These calculated values have been blurred a little, so none is exact.

For a substitutional Be atom adjacent to interstitial C in diamond (carbon) (remark: Be_C–C_i(0) has rearranged away from the named sites), the approximate r2SCAN (0/2-) transition level above the valence band is about 3.7 eV.
Approximate r2SCAN puts the (2+/0) transition level above the valence band for As on the Si site adjacent to P on the Si site in alpha-quartz silicon dioxide (P3₂21, no. 154) (remark: the host may rearrange around As_Si–P_Si(0)) at about 1.3 eV.
Going by approximate r2SCAN, the (4+/2+) transition level above the valence band for C on the O site adjacent to Ti on the Hf site in monoclinic ordered Hf₀.₅Zr₀.₅O₂ (Pc, no. 7, an ordered alloy) (remark: the host may rearrange around C_O–Ti_Hf(+4)) should be about 1.90 eV.
We consider Ag migration by the vacancy mechanism in Au (Fm-3m, fcc, on Au's site, paired with a vacancy of Au), for which the approximate r2SCAN E_bind of the vacancy-impurity complex (attractive if > 0) is about 0.03 eV.
Next is B on the Si site adjacent to Ge on the Si site in beta-silicon nitride, where approximate HSE06 puts the E_bind (neutral defects, isolated defects minus complex) at about 0.38 eV.
Going by approximate r2SCAN, the migration barrier for 3D diffusion for Alᵢ diffusion in zinc-blende gallium(III) phosphide (F-43m, no. 216, +3 charge state) should be 0.9 eV.
With the approximate HSE06 functional, the ΔE_m for migration in the (0 0 1) plane for Inᵢ diffusion in rhombohedral yttrium oxyfluoride (R-3m, no. 166, +1 charge state) works out to about 1.64 eV.
The predicted ideal work of separation for I4/mmm TiAl3(001) on Fm-3m BaO(100) (remark: this method failed a lab check: work of separation), using approximate r²SCAN+rVV10, is about 1.4 J/m2.
Method: approximate r2SCAN; property: (3-/4-) transition level above the valence band; structure: an O monovacancy adjacent to a Zr monovacancy in monoclinic ordered Hf₀.₅Zr₀.₅O₂ (Pc, no. 7, an ordered alloy); value: about 4.70 eV.
In the case of Mg on the Hf site adjacent to Sn on the Hf site in monoclinic hafnium dioxide (P2₁/c, no. 14), the (2-/4-) transition level above the valence band from approximate PBE0 is about 4.77 eV.
[approximate HSE06] The (-/2-) double acceptor level below the conduction band for Ca on the Ga site adjacent to an interstitial F atom in wurtzite gallium(III) nitride (P6₃mc, no. 186) (remark: Ca_Ga–F_i can rearrange into a lower defect) is 1.8 eV.
For a system consisting of Sc on the Hf site adjacent to an interstitial H atom in monoclinic ordered Hf₀.₅Zr₀.₅O₂ (Pc, no. 7, an ordered alloy), the approximate HSE06 (+/0) donor level below the conduction band is about 4.86 eV.
Approximate r2SCAN predicts the segregation energy relative to bulk germanium for an interstitial oxygen impurity at the film-substrate interface of Si₀.₅Ge₀.₅ on Ge(001) (1.55×10¹⁴ per cm²) (remark: the alloy is an ordered stand-in) to be -1.83 eV.
